Learned estimates of DFT results for materials that may not exist (not calculations)

With ML-r²SCAN, we obtain for potassium vanadium molybdenum sulfide (K₂VMo₇S₁₆) in P1 (remark: without LO-TO splitting) an ω_max(Γ) of 438 1/cm.
With ML-r²SCAN+U+rVV10, we obtain for magnesium vanadium chloride (Mg₅VCl₁₂) in C2/m (remark: without LO-TO splitting) an ω_max(Γ) of 360 1/cm.
With ML-r²SCAN+rVV10, we obtain for Bi₂O₂(TeO₃) in C2 (remark: without LO-TO splitting) an ω_max(Γ) of 761 1/cm.
With ML-r²SCAN, we obtain for SrAl₂O(BO₃)₂ in P6₃22 (remark: without LO-TO splitting) an ω_max(Γ) of 1358 1/cm.
With ML-r²SCAN, we obtain for NaRa4Sc2B8O18ICl2 in P42nm (remark: without LO-TO splitting) an ω_max(Γ) of 1436 1/cm.
With ML-r²SCAN, we obtain for barium rhodium silicide (BaRh₃Si) in Pm3̄m (remark: without LO-TO splitting) an ω_max(Γ) of 333 1/cm.
Calculations on iron aluminum sulfide (FeAl₂S₄) in P3̄m1 with ML-r²SCAN+rVV10 (remark: without LO-TO splitting) yield an ω_max(Γ) of 554 1/cm.
Calculations on MnIn31As31S in R3m with ML-r²SCAN+rVV10 (remark: without LO-TO splitting) yield an ω_max(Γ) of 254 1/cm.